Estimated by a model fitted to DFT

formula	functional	remark	result
Fm-3m Au(100) on P-62m CaAgP(10-10)	ML-r²SCAN+rVV10	this method failed a lab check: work of separation	ideal work of separation (W_sep) 2.14 J/m²
CoGe2(110) [Cmce]/TaB2(10-11) [P6/mmm] stack	ML-r²SCAN+rVV10	-	ideal work of separation (W_sep) 2.77 J/m²
Sb(01-15) [R-3m]/TaB(001) [Cmcm] stack	ML-r²SCAN+rVV10	-	ideal work of separation (W_sep) 2.23 J/m²
Co(100) [Fm-3m]/Ca4As2O(001) [I4/mmm] stack	ML-r²SCAN+rVV10	this method failed a lab check: work of separation	ideal work of separation (W_sep) 1.39 J/m²
YF3(010) [Pnma]/HfSiO4(101) [I41/amd] stack	ML-r²SCAN+rVV10	-	ideal work of separation (W_sep) 0.95 J/m²
ZrNi3(10-10) [P63/mmc]/Sr2Nb5O9(001) [P4/mmm] stack	ML-r²SCAN+rVV10	-	ideal work of separation (W_sep) 2.19 J/m²
AlB2(0001) [P6/mmm]/Bi2Se3(0001) [R-3m] stack	ML-r²SCAN+rVV10	this method failed a lab check: work of separation	ideal work of separation (W_sep) 0.98 J/m²
ScSb(100) [Fm-3m]/Ag(100) [Fm-3m] stack	ML-r²SCAN+rVV10	-	ideal work of separation (W_sep) 1.65 J/m²
Pd(111) [Fm-3m]/Gd2BiO2(001) [I4/mmm] stack	ML-r²SCAN+rVV10	-	ideal work of separation (W_sep) 3.74 J/m²
NdMg2(100) [Fd-3m]/LaS(100) [Fm-3m] stack	ML-r²SCAN+rVV10	-	ideal work of separation (W_sep) 1.26 J/m²
NbIr(110) [P4/mmm]/BaTiO3(110) [P4mm] stack	ML-r²SCAN+rVV10	this method failed a lab check: work of separation	ideal work of separation (W_sep) 2.18 J/m²
Re(0001)/C-terminated Ti3AlC(111) interface	ML-r²SCAN+rVV10	this method has passed no lab check, and failed one on pairs that react	separation work 5.55 J/m²